CdMg$_{2}$Ca$_{6}$ in P-62m, hexagonal by ML-r2SCAN meta-GGA -> resistivity at 300 K 24.7 μΩ cm
Mg4Au5 in I4/mmm by ML-r2SCAN meta-GGA -> resistivity at 300 K 7.1 μΩ cm
Ca2Ni in Pnma by ML-r2SCAN meta-GGA -> resistivity at 300 K 26.3 μΩ cm
Zr$_{6}$NiN$_{4}$ in I4/mmm, tetragonal by ML-r2SCAN meta-GGA -> resistivity at 300 K 41.0 μΩ cm
IrSrGe$_{3}$ in I4mm, tetragonal by ML-r2SCAN meta-GGA -> resistivity at 300 K 27.6 μΩ cm
AlTiCo$_{2}$ in Fm-3m, cubic by ML-r2SCAN meta-GGA -> resistivity at 300 K 9.9 μΩ cm
V5SiBi6 in P-62m by ML-r2SCAN meta-GGA -> resistivity at 300 K 108 μΩ cm
TiZr$_{2}$C$_{3}$ in Pnma, orthorhombic by ML-r2SCAN meta-GGA -> resistivity at 300 K 23.0 μΩ cm
Cs$_{2}$Ni$_{3}$S$_{2}$ in R-3m, rhombohedral by ML-r2SCAN meta-GGA -> resistivity at 300 K 63 μΩ cm
Ir$_{4}$RhSc$_{5}$ in P4/mmm, tetragonal by ML-DFT (PBEsol) -> resistivity at 300 K 5.4 μΩ cm
Ba2V4Ag15Sb7 in Pmmn by ML-r2SCAN meta-GGA -> resistivity at 300 K 97 μΩ cm
FeP in P6/mmm, hexagonal by ML-DFT (PBEsol) -> resistivity at 300 K 37.2 μΩ cm
LaIrSi-type PtBaAs by ML-r2SCAN meta-GGA -> resistivity at 300 K 124 μΩ cm
PtNbB$_{4}$ in I4/mmm, tetragonal by ML-r2SCAN meta-GGA -> resistivity at 300 K 24.4 μΩ cm
ordered Ti$_{5}$Al$_{4}$Mo$_{0.5}$W$_{0.5}$ in P3, trigonal by ML-DFT (PBEsol) -> resistivity at 300 K 111 μΩ cm
Zr$_{8}$C$_{2}$Ge$_{3}$ in C2/m, monoclinic by ML-r2SCAN meta-GGA -> resistivity at 300 K 89 μΩ cm